Surrogate-model predictions

With ML-r2SCAN+rVV10, we obtain for Fd-3m Bi2Ru2O7(111) on R-3m RbHoS2(0001) (remark: this method failed a lab check: work of separation) a work of separation per unit area of 0.41 J/m².
With ML-r2SCAN+rVV10, we obtain for rhombohedral MgPdF6(01-12) on wurtzite-derived Zn2PN3(100) a work of separation per unit area of 1 J/m².
With ML-r2SCAN+rVV10, we obtain for tetragonal copper gallium diselenide (110) on antifluorite potassium telluride (110) a work of separation per unit area of 0.57 J/m².
With ML-r2SCAN+rVV10, we obtain for CsCl-type TiRe(100) on tetragonal Th2N2Te(101) (remark: this method failed a lab check: work of separation) a work of separation per unit area of 2.17 J/m².
Calculations on monoclinic copper germanium selenide (010) on tetragonal tin monoxide (001) with ML-r2SCAN+rVV10 yield a work of separation per unit area of 0.48 J/m².
With ML-r2SCAN+rVV10, we obtain for tetragonal PdHg(101) on orthorhombic Cu3AsS4(010) (remark: this method failed a lab check: work of separation) a work of separation per unit area of 0.96 J/m².
With ML-r2SCAN+rVV10, we obtain for Pnma GdGaO3(100) on Pbcn Rh2S3(001) a work of separation per unit area of 0.96 J/m².
With ML-r2SCAN+rVV10, we obtain for hexagonal AuSn(10-10) on cubic lead titanate (100) (remark: this method failed a lab check: work of separation) a work of separation per unit area of 0.66 J/m².